- LaScO3/NaNbO3 on KNbO3(001): an ML model of a dielectric-dependent hybrid + spin-orbit coupling (remark: this method failed a lab check) hole barrier from the first layer into the second -0.11 eV
- La0.5Y0.5Al0.75Sc0.25O3/CaSnO3 on LaScO3(001): an ML model of a dielectric-dependent hybrid + spin-orbit coupling (remark: this method failed a lab check) hole barrier from the first layer into the second 0.68 eV